{"formula": "Ca3Ge2P4", "sg": "P21/c", "case": "(10-1) surface, from the bulk band edges", "xc": "ML-DFT-r2SCAN", "ionisation energy [eV]": 4.31}
{"formula": "CaSb2O4", "sg": "P42/mbc", "case": "(110) surface, from the bulk band edges", "xc": "ML-DFT-HSE06", "ionisation energy [eV]": 6.66}
{"formula": "(201) Sn(OH)Br surface", "sg": "P42/nmc", "case": "from the bulk band edges", "xc": "ML-DFT-r2SCAN", "ionisation energy [eV]": 5.83}
{"formula": "(10-10) CaGe4O9 surface", "sg": "P321", "case": "from the bulk band edges", "xc": "ML-DFT-HSE06", "ionisation energy [eV]": 9.60}
{"formula": "(101) SrCu2TeAs2Se surface", "sg": "P212121", "case": "from the bulk band edges", "xc": "ML-DFT-HSE06", "ionisation energy [eV]": 4.81}
{"formula": "(100) AgFeV2O7 surface", "sg": "P-1", "case": "from the bulk band edges", "xc": "ML-r2SCAN+U", "ionisation energy [eV]": 7.01}
{"formula": "(112) Cu3ZnO4 surface", "sg": "P-4m2", "case": "from the bulk band edges", "xc": "ML-DFT-r2SCAN", "ionisation energy [eV]": 5.36}
{"formula": "(112) Ba5As3F surface", "sg": "I4/mcm", "case": "from the bulk band edges", "xc": "ML-r2SCAN+rVV10", "ionisation energy [eV]": 2.10}
{"formula": "Ag6SeS2", "sg": "P-1", "case": "(01-1) surface, from the bulk band edges", "xc": "ML-r2SCAN+rVV10", "ionisation energy [eV]": 5.53}
{"formula": "(100) ZnCaCoF7 surface", "sg": "Pnma", "case": "from the bulk band edges", "xc": "ML-DFT-HSE06", "ionisation energy [eV]": 10.08}
{"formula": "La2(HPO3)3", "sg": "P63/m", "case": "(10-10) surface, from the bulk band edges", "xc": "ML-DFT-HSE06", "ionisation energy [eV]": 8.05}
{"formula": "(0001) ordered BaS0.5Se0.5 surface", "sg": "R-3m", "case": "from the bulk band edges", "xc": "ML-DFT-HSE06", "ionisation energy [eV]": 5.99}